Surrogate-model predictions

| Formula | Case | Functional | Energy barrier for diffusion (excluding formation) [eV] |
|---|---|---|---|
| zircon, ZrSiO4 | C in interstitial configuration in charge state +4 | estimated r2SCAN | 1.96 |